# Properties predicted by machine learning for known or invented materials

1. chromium vanadium carbide Cr2V2C (R-3m): ML-r2SCAN heat of formation -0.16 eV/atom
2. calcium zinc germanide Ca2ZnGe2 (C2/m): ML-r2SCAN heat of formation -0.62 eV/atom